ML estimates.

Cs3HgO(PO4) [Cm]; ML-HSE06 hybrid DFT; predicted Eg: 3.86 eV
UHBr₂ [#194]; ML-HSE06 hybrid DFT; predicted Eg: 2.48 eV
AlRh3O6 [Pc]; ML-HSE06 hybrid DFT; predicted Eg: 2.70 eV
CrNb₁₂O₁₀ (chromium niobium oxide) [#107]; ML-HSE06 hybrid DFT; predicted Eg: 0.00 eV
Ca₃MgSn₂ intermetallic [#72]; ML-HSE06 hybrid DFT; predicted Eg: 0.41 eV
Be₄HfN₄ (beryllium hafnium nitride) [#2]; ML-DD-RSH-CAM with spin-orbit coupling; predicted Eg: 3.75 eV
Mg₁₁InTe₈S₄ [#1]; ML-DD-RSH-CAM with r²SCAN's spin-orbit coupling; predicted Eg: 1.68 eV
Li₂Na₂LaO₄ (lithium sodium lanthanum oxide) [#4]; ML-HSE06 hybrid DFT; predicted Eg: 3.22 eV
Ba₃In₆Si₆Ge₃N₂₀ [#58]; ML-DD-r²SCANH with spin-orbit coupling; predicted Eg: 3.36 eV
InAl3Sb4 [P-43m]; ML-HSE06 with spin-orbit coupling; predicted Eg: 1.28 eV
Ba2SbBO6 [Fm-3m]; ML-HSE06 hybrid DFT; predicted Eg: 3.17 eV
RbCdAsCl6 [P-1]; ML-HSE06 hybrid DFT; predicted Eg: 4.58 eV